All values below are estimates from a machine-learned model of what the named method would give, not calculations or measurements. Some random noise has been added.

Note on Pd occupying one Ge site and one Ti atom in an interstitial position side by side in Ge (remark: all defects neutral): defect-defect binding energy with ML-HSE06 is 2.0 eV.
For a single Se atom replacing Si and an extra N atom between lattice sites in adjacent positions in the SiGe, ordered as zinc blende (the real alloy is random) lattice, the ML-HSE06 binding energy (neutral pair relative to its separate neutral parts, positive if bound) is 1.3 eV.
At the ML-HSE06 level, the attachment energy (one extra neutral interstitial joining a neutral cluster, positive if bound) for the defect in germanium made by adding an extra Ag atom between lattice sites to a monovacancy with two B substituted in its first shell is 3.79 eV.
Within ML-HSE06, the pair dissociation energy (energy needed to split the neutral pair into isolated neutral defects) for silicon with one Sc atom in an interstitial position sitting right next to interstitial Ag comes to 0.9 eV.
Entry for a monovacancy with one B substituted in its first shell in Si after capturing an interstitial S atom: ML-HSE06 interstitial detachment energy (cost of moving the added interstitial far from the cluster, all species neutral) = 5.8 eV.
System: the V_Ge defect immediately neighbouring an interstitial Nb atom in SiGe; functional: ML-HSE06; neutral-pair binding energy (positive when the pair is more stable than its separate neutral parts): 2.34 eV.
In the case of the O_Si substitutional defect immediately neighbouring Al at an interstitial site in SiGe, the complex binding energy (sum of the two neutral formation energies minus that of the neutral pair) from ML-HSE06 is 4.2 eV.
Note on a single Ca atom replacing Si directly beside an extra Sc atom between lattice sites in Si (Fd-3m): pair binding energy (energy of the isolated neutral defects minus that of the neutral pair) with ML-HSE06 is 2.9 eV.
The ML-HSE06 trap binding energy (last interstitial only, all species neutral, positive if trapped) for the Mg3V cluster in Si (Fd-3m) with the Hf interstitial attached is 2.1 eV.
Within the ML-HSE06 approximation, the neutral-state binding energy for a complex of C occupying one Ge site and W substituting for Si at nearest-neighbour separation in SiGe, ordered as zinc blende (the real alloy is random) takes the value 1.1 eV.
The pair binding energy (neutral charge states, negative if unbound) obtained with ML-HSE06 for Co occupying one Ge site directly beside an interstitial N atom in SiGe, ordered as zinc blende (the real alloy is random) is about 1.4 eV.
For Pt at a site normally held by Ge and Na at an interstitial site side by side in SiGe, ordered as zinc blende (the real alloy is random), the complex binding energy (sum of the two neutral formation energies minus that of the neutral pair) expected from ML-HSE06 is 1.5 eV.
In ML-HSE06, the binding energy (neutral pair relative to its separate neutral parts, positive if bound) associated with SiGe, ordered as zinc blende (the real alloy is random) with one O atom in an interstitial position sitting right next to substitutional Ca on the Ge site is about 1.6 eV.
